Values estimated by a neural network for possibly hypothetical materials:

ML-r2SCAN+rVV10 run on Fe (110) on top of orthorhombic perovskite-structured LaScO3 (010) (remark: this method failed a lab check) finished: interfacial cleavage energy = 1.77 J m⁻²
ML-r2SCAN with hybrid band edges run on a-Ge0.7Ca0.3O1.7 on Si (remark: a learned potential made the glass; this method failed a lab check) finished: conduction band offset Ec(Ge0.7Ca0.3O1.7) − Ec(Si) = 0.67 eV